At the ML-r²SCAN level, RbScCr₂O₈ (Pnma, no. 62) shows an effective hole mass of 5.9 mₑ.
According to ML-HSE06, FeCrF₄ (P2₁/c, no. 14) has an estimated bandgap of 3.07 eV.
At the ML-r²SCAN+rVV10 level, amorphous In38Hf34Zn19Sn9 oxide (remark: a learned potential made the glass) shows a dens. of 7.62 g/cm^3.
At the ML model of a dielectric-dependent hybrid with spin–orbit coupling level, the SrZrO₃/BiAlO₃ heterojunction, pseudomorphic on SrHfO₃(001) (remark: this method failed a lab check) shows a conduction band step from the first layer to the second layer of -2.25 eV.
According to ML-r²SCAN, a neutral Te vacancy in Nd5Te4 (I4/m) (Te-rich) has an E_form of 4.25 eV.
At the ML-HSE06 level, SrLaCoSbO6 (P21/m) shows an estimated bandgap of 3.74 eV.
At the ML-r²SCAN level, RuGa₂Al (P4₂/mnm, no. 136) shows a formation energy per atom of -0.43 eV per atom.
According to ML-r²SCAN, a neutral vacancy on the Ca sublattice (V_Ca) in CaPdS₂ (P4/nmm, no. 129) (Ca-rich conditions) has an E_form of 5.86 eV.